Machine-learning estimates, not calculations

{"compound": "monoclinic ZrO2", "space_group": "P21/c", "system": "Cr_i–Sb_Zr pair", "method": "ML-estimated DFT-HSE06", "Eb (positive = bound) for neutral defects [eV]": 1.36}